Properties predicted by machine learning for possibly hypothetical materials (not simulated directly):

crystalline Tl on amorphous HfO2 | ML-DFT-r2SCAN (remark: a learned potential made the glass; this method failed a lab check) | effective work function: 3.92 eV
Y₈PtGe₃Te₄ (P4/m, No. 83) | ML-r2SCAN+rVV10 | formation energy: -1.40 eV per atom
a-B₁₃H₁₄N₂₆Si₄₇ (2.156 g/cc) | ML-r2SCAN+rVV10 (remark: a learned potential made the glass) | formation energy: -0.35 eV/atom
Mg2SbH (P4/nmm), (001) surface | ML-DFT-r2SCAN | ionization potential: 4.22 eV
Ca3Ta on amorphous HfO2 | ML-DFT-r2SCAN (remark: a learned potential made the glass; this method failed a lab check) | effective work function: 3.24 eV
I4/mmm NbGa3(112) on Pmn21 Cu3PSe4(010) | ML-r2SCAN+rVV10 with HSE06 band edges (remark: this method failed a lab check) | electron barrier: 0.48 eV
InₓAl₁₋ₓP (x = 0.8125)/Al₀.₄₃₇₅Ga₀.₅₆₂₅As₀.₈₁₂₅P₀.₁₈₇₅ interface, strained to GaAs (001) | ML-HSE06 with spin–orbit coupling (remark: this method failed a lab check) | electron barrier from the first layer into the second: 0.21 eV
LaAsSe₃ (Pnma, No. 62) | ML-DFT-r2SCAN | predicted band gap: 0.55 eV
a-ZnO–MgO–WO₃ (68 mol% ZnO, 17 mol% MgO, 15 mol% WO₃) | ML-r2SCAN+rVV10 (remark: a learned potential made the glass) | formation energy: -1.95 eV/atom
TiCo15Sb4 (P4/mmm) | ML-DFT-r2SCAN | plasma frequency: 2.86 eV
Fm-3m Ag(110) on Pmn21 AgCd2GaS4(100) | ML-r2SCAN+rVV10 with HSE06 band edges (remark: this method failed a lab check) | electron barrier: 0.76 eV
Mg₃Zn₃Mo₂O₁₂ (R3, No. 146) | ML-r2SCAN+U (remark: without LO-TO splitting) | highest zone-center phonon frequency: 841 cm⁻¹
lead(111) on a calcium molybdate (001) substrate | ML-r2SCAN+rVV10 with HSE06 band edges | electron barrier: 0.51 eV
CuTiTeO5 (Pmma), (011) surface, from the bulk band edges | ML-DFT-HSE06 | ionization potential: 6.99 eV
single-layer germanium selenide contacted by ruthenium(10-11) | ML-r2SCAN+rVV10 with HSE06 band edges (remark: this method failed a lab check) | electron barrier: 0.75 eV
β-(AlₓGa₁₋ₓ)₂O₃ (x = 0.125)/β-Ga₂O₃ interface, strained to β-Al₀.₇₅In₀.₂₅GaO₃ (010) | an ML model of a dielectric-dependent hybrid with spin–orbit coupling (remark: this method failed a lab check) | hole barrier from the first layer into the second: 0.03 eV